Rough figures, taken from calculations and perturbed at random

Formula & System & Theory & Remark & Association energy for S_O(+2) + Ta_Hf(+1) → S_O–Ta_Hf(+3) [eV] \\
\hline
monoclinic HfO2 & S_O-Ta_Hf pair & approximate HSE06 & a level of S_O–Ta_Hf may be missing & -0.52 \\